{"compound": "I4/m Zr₅Te₄(100)/F-43m BAs(100) stack", "method": "ML-r2SCAN+rVV10 with HSE06 band edges", "remark": "this method failed a lab check", "n-type barrier height [eV]": 1.37}
{"compound": "triclinic GeNbTe₆", "space_group": "P-1", "method": "ML-r2SCAN", "resistivity ρ at 300 K [μΩ cm]": 140}
{"compound": "Ima2 Sr₂In₂O₅(100)/Ia-3 La₂O₃(110) heterostructure", "method": "ML-r2SCAN+rVV10 with HSE06 band edges", "ΔEv (Sr₂In₂O₅ relative to La₂O₃) [eV]": 1.14}
{"compound": "orthorhombic Ba₂InSr₈", "space_group": "Immm", "method": "ML-r2SCAN", "formation energy per atom [eV atom⁻¹]": -0.07}
{"compound": "Ti2Sb", "space_group": "Pnnm", "system": "(110) surface", "method": "ML-r2SCAN", "work function [eV]": 3.97}
{"compound": "orthorhombic CuNi₂Os", "space_group": "Pmmm", "method": "ML-r2SCAN", "ωp [eV]": 5.13}
{"compound": "trigonal Ca₇Sr₂", "space_group": "P-31m", "method": "ML-r2SCAN+rVV10", "modulus of elasticity in shear [GPa]": 7.6}
{"compound": "Pm-3m CoGa(110)/Pnma Ca₂Ge(100) stack", "method": "ML-r2SCAN+rVV10 with HSE06 band edges", "remark": "this method failed a lab check", "n-type barrier height [eV]": 0.48}
{"compound": "Rb2Te3", "space_group": "Pnma", "system": "F on Te's site", "method": "ML-HSE06", "remark": "further charges may be stable", "(0/-) acceptor level above the valence band [eV]": 0.65}
{"compound": "In₀.₇₅Ga₀.₂₅As₀.₈₁₂₅Sb₀.₁₈₇₅–InAsSb (Sb fraction 0.25) heterointerface, coherently strained to (001)-oriented GaSb", "method": "ML-HSE06 + SOC", "remark": "this method failed a lab check", "ΔEv (In₀.₇₅Ga₀.₂₅As₀.₈₁₂₅Sb₀.₁₈₇₅ relative to InAs₀.₇₅Sb₀.₂₅) [eV]": -0.08}
{"compound": "tetragonal Nb₃Ge₂", "space_group": "P4/mbm", "system": "(221) surface plane", "method": "ML-PBEsol", "work function [eV]": 4.36}
{"compound": "amorphous aluminum boron oxide (Al₀.₈₉B₀.₁₁O₁.₅)", "method": "ML-r2SCAN with HSE06's shift", "remark": "a learned potential made the glass; this method failed a lab check", "predicted Eg (Tauc) [eV]": 5.74}
{"compound": "monolayer Bi2Te3 on 1T-TaSe2", "method": "ML-r2SCAN+rVV10", "unrelaxed separation energy per unit area [J/m2]": 0.27}
{"compound": "Ge/Si0.46875Ge0.53125 on GaAs(001)", "method": "ML-HSE06 + SOC", "remark": "this method failed a lab check", "ΔEc (Si₀.₄₆₈₇₅Ge₀.₅₃₁₂₅ relative to Ge) [eV]": -0.24}
{"compound": "orthorhombic Co₃O₅B", "space_group": "Pbam", "method": "ML-r2SCAN+U", "remark": "without LO-TO splitting", "highest optical phonon frequency at Γ [cm^-1]": 1395}
{"compound": "tetragonal Rh₆MnMo", "space_group": "P4/mmm", "method": "ML-r2SCAN", "bulk modulus B [GPa]": 255}